Machine-learning estimates, not calculations

With surrogate r2SCAN+rVV10, we obtain for a face-centered cubic Ni (100)/C49 HfGe2 (010) stack a work of interfacial separation of 3.88 J m-2.
Calculations on F-43m InAs(110) on I4/mmm Ba2ZrO4(001) with surrogate r2SCAN+rVV10 yield a work of interfacial separation of 0.57 J m-2.
Calculations on Fm-3m Pb(100) on P6/mmm YB2(10-10) with surrogate r2SCAN+rVV10 yield a work of interfacial separation of 2 J m-2.
With surrogate r2SCAN+rVV10, we obtain for I4/mmm TiGa3(001) on P21212 Pd7Se4(100) a work of interfacial separation of 2.67 J m-2.
Calculations on a face-centered cubic Ni (111)/orthorhombic RuGa2 (010) stack with surrogate r2SCAN+rVV10 (remark: this method failed a lab check: work of separation) yield a work of interfacial separation of 3.54 J m-2.
With surrogate r2SCAN+rVV10, we obtain for Fm-3m Rh2P(100) on I-4 Ni3P(100) a work of interfacial separation of 4.13 J m-2.
With surrogate r2SCAN+rVV10, we obtain for a tetragonal Y2BiO2 (101)/CsCl-type YAg (110) stack a work of interfacial separation of 1.65 J m-2.
Calculations on a bct In (101)/cuprite Cu2O (111) stack with surrogate r2SCAN+rVV10 (remark: this method failed a lab check: work of separation) yield a work of interfacial separation of 1.39 J m-2.
Calculations on Fm-3m Mg2Sn(110) on P213 RuSi(100) with surrogate r2SCAN+rVV10 yield a work of interfacial separation of 2.03 J m-2.
With surrogate r2SCAN+rVV10, we obtain for a cubic CoAl (110)/orthorhombic YSi (001) stack a work of interfacial separation of 2.65 J m-2.
With surrogate r2SCAN+rVV10, we obtain for a CuAu-I-type MnPt (101)/cubic PmPo (100) stack a work of interfacial separation of 2.09 J m-2.
With surrogate r2SCAN+rVV10, we obtain for a cubic TaIr3 (100)/normal spinel MgIn2S4 (100) stack (remark: this method failed a lab check: work of separation) a work of interfacial separation of 2.53 J m-2.
With surrogate r2SCAN+rVV10, we obtain for a tetragonal WSi2 (001)/fluorite-type PtIn2 (111) stack a work of interfacial separation of 1.8 J m-2.
With surrogate r2SCAN+rVV10, we obtain for Fd-3m LiZn(100) on Im-3m Fe(110) a work of interfacial separation of 2.71 J m-2.
With surrogate r2SCAN+rVV10, we obtain for a CsCl-type TiRe (100)/hexagonal Mg (0001) stack a work of interfacial separation of 3.27 J m-2.
Calculations on P4/nmm ZrS(001) on Pm-3m ScPt3(100) with surrogate r2SCAN+rVV10 yield a work of interfacial separation of 1.96 J m-2.
Calculations on a cementite-type Cr3C (001)/hexagonal ZnO (10-10) stack with surrogate r2SCAN+rVV10 (remark: this method failed a lab check: work of separation) yield a work of interfacial separation of 3.33 J m-2.
Calculations on a hexagonal K3As (10-11)/B1 MgO (100) stack with surrogate r2SCAN+rVV10 yield a work of interfacial separation of 0.26 J m-2.
With surrogate r2SCAN+rVV10, we obtain for a SiO2 (101) [P41212]/orthorhombic SrCaSn (001) stack a work of interfacial separation of 2.43 J m-2.
Calculations on CoAl(110) on ZrO2(111) (baddeleyite structure) with surrogate r2SCAN+rVV10 (remark: this method failed a lab check: a work of adhesion's change between two substrates) yield a work of separation (WoS) of 1.28 J m-2.
Calculations on an α-W (100)/hcp Er (0001) stack with surrogate r2SCAN+rVV10 yield a work of interfacial separation of 4.05 J m-2.
Calculations on Zn (0001) bonded to C (001) (diamond type) with surrogate r2SCAN+rVV10 (remark: this method failed its lab check) yield a work of separation (WoS) of 1.61 J m-2.
Calculations on an orthorhombic Sr2Ta2O7 (010)/cubic Rb3AuO (110) stack with surrogate r2SCAN+rVV10 yield a work of interfacial separation of 0.53 J m-2.
With surrogate r2SCAN+rVV10, we obtain for Ru(0001) on Al-ended Ti2AlN(0001) (211 MAX structure) (remark: this method has passed no lab check, and failed one on pairs that react) a work of separation (WoS) of 4.41 J m-2.
Calculations on a tetragonal Ti5Si4 (001)/4H-CdBr2 (0001) [4H polytype] stack with surrogate r2SCAN+rVV10 (remark: this method failed a lab check: work of separation) yield a work of interfacial separation of 0.65 J m-2.
With surrogate r2SCAN+rVV10, we obtain for an orthorhombic perovskite GdGaO3 (100)/cubic Li2Te (110) stack a work of interfacial separation of 0.54 J m-2.
With surrogate r2SCAN+rVV10, we obtain for P4/mmm NbRu(110) on Cmcm BaPdS2(010) (remark: this method failed a lab check: work of separation) a work of interfacial separation of 2.34 J m-2.
Calculations on Al (111) bonded to orthorhombic perovskite-type YAlO3 (001) with surrogate r2SCAN+rVV10 (remark: this method failed a lab check: a work of adhesion's change between two substrates) yield a work of separation (WoS) of 1.27 J m-2.
Calculations on a cubic K2PtCl6 (100)/tetragonal MnF2 (110) stack with surrogate r2SCAN+rVV10 yield a work of interfacial separation of 0.32 J m-2.
With surrogate r2SCAN+rVV10, we obtain for an orthorhombic Ti3B4 (001)/rutile-type RuO2 (110) stack a work of interfacial separation of 5.83 J m-2.
With surrogate r2SCAN+rVV10, we obtain for a tetragonal Ba2ZnN2 (101)/hexagonal CaIn2P2 (0001) stack a work of interfacial separation of 1.02 J m-2.
With surrogate r2SCAN+rVV10, we obtain for R-3c AlF3(10-11) on P63/mmc BN(0001) a work of interfacial separation of 0.2 J m-2.